Surrogate-model predictions

| Formula | Method | Remark | Interfacial work of separation [J m⁻²] |
|---|---|---|---|
| B-ended ReB2(0001) with a Fe(110) overlayer | ML-estimated r2SCAN+rVV10 | this method has passed no lab check, and failed one on pairs that react | 4.79 |
| Sn(100) on LaAlO3(10−14) (rhombohedral perovskite structure) | ML-estimated r2SCAN+rVV10 | this method failed a lab check: a work of adhesion's change between two substrates | 0.74 |
| VNi3(001)/ZnAs2(100) | ML-estimated r2SCAN+rVV10 | this method failed a lab check: work of separation | 2.07 |
| CdCl2(0001)/Bi2Te3(0001) | ML-estimated r2SCAN+rVV10 | - | 0.19 |
| Co2MnGa(110)/KMgF3(110) | ML-estimated r2SCAN+rVV10 | this method failed a lab check: work of separation | 0.81 |
| P-6m2 MoP(10-11) on P-31m BaSb2O6(11-20) | ML-estimated r2SCAN+rVV10 | this method failed a lab check: work of separation | 2.08 |
| Cu(100)/CaMgC2O6(10-14) | ML-estimated r2SCAN+rVV10 | this method failed a lab check: work of separation | 0.58 |
| Mg(10-11)/NiSb(0001) | ML-estimated r2SCAN+rVV10 | - | 2.43 |
| LaS(100)/NaH(100) | ML-estimated r2SCAN+rVV10 | this method failed a lab check: work of separation | 0.43 |
| Pm-3m VTc(100) on P-3m1 Ni2In3(01-11) | ML-estimated r2SCAN+rVV10 | - | 3.81 |
| α-W(110)/HfMo2(111) | ML-estimated r2SCAN+rVV10 | - | 6.14 |
| Fm-3m TaC(100) on P212121 ZnO2H2(001) | ML-estimated r2SCAN+rVV10 | this method failed a lab check: work of separation | 1.15 |